Read every value below as a machine-learned estimate of what the stated method would give, not as a calculation or measurement. Some random noise has been added.

According to estimated r2SCAN, the segregation energy (energy change on moving the dopant from inside the semiconductor to its most stable interface site) for a substitutional Be atom at the Ge(111) face beneath a layer of Gd3Si5 (remark: an idealized interface) equals -1.0 eV.
Method: estimated r2SCAN; property: segregation energy (minimum dopant energy over interface sites minus its energy within the semiconductor); structure: amorphous Sc2O3 on Si3Ge(001) with Li at an interstitial site at the interface (remark: an idealized interface; a learned potential made the glass); value: about -2.04 eV.
Within the estimated r2SCAN approximation, the dopant segregation energy (best interface site relative to the semiconductor interior, negative if the interface is preferred) for the Lu (hcp)/Si(111) interface with substitutional Be on the Si site (remark: an idealized interface) takes the value -1.6 eV.
Note on Cd (hcp) on Si(111) with Be on the Si sublattice at the interface (remark: an idealized interface): dopant segregation energy (best interface site relative to the semiconductor interior, negative if the interface is preferred) with estimated r2SCAN is -0.7 eV.
Within the estimated r2SCAN approximation, the interface segregation energy (lowest-energy interface site minus semiconductor bulk site) for Te on the Si sublattice at the interface that SiGe(110) forms with Hf5Ga3 (remark: an idealized interface) takes the value -2.23 eV.
In this work, the energy of segregation (dopant at the optimal interface site minus dopant in the semiconductor) for P on a host lattice site at the interface of Si(111) with an overlayer of LaH2 (remark: an idealized interface) at the estimated r2SCAN level is -0.5 eV.
The segregation energy (dopant energy at the best interface site minus that inside the semiconductor) for one Mn atom in an interstitial position at the boundary between SiGe(110) and a film of LaSi2 (ThSi2 type) (remark: an idealized interface), according to estimated r2SCAN, is -1.92 eV.
In the estimated r2SCAN description of Zr2Cu on Si(111) with Bi on a host lattice site at the interface (remark: an idealized interface), the segregation energy per dopant atom is about -1.54 eV.
The estimated r2SCAN prediction for the interfacial dopant segregation energy of substitutional Bi at the interface of Ca on SiGe(110) (remark: an idealized interface) is -1.5 eV.
For In on a host lattice site at the interface of Ge(110) with an overlayer of Ag (remark: an idealized interface), the solute segregation energy (energy with the dopant at its preferred interface site less that with it in the semiconductor) expected from estimated r2SCAN is about -0.6 eV.
Checked the estimated r2SCAN best-site segregation energy for a single Bi atom replacing Si at the buried interface of BaGe-covered Si(111) (remark: an idealized interface) and got about -1.6 eV.
In the case of an interstitial Ag atom at an interface site in the Ba (bcc)/Si(001) stack (remark: an idealized interface), the interfacial segregation energy (energy at the preferred interface site, taking the semiconductor interior as zero) from estimated r2SCAN is -3.1 eV.
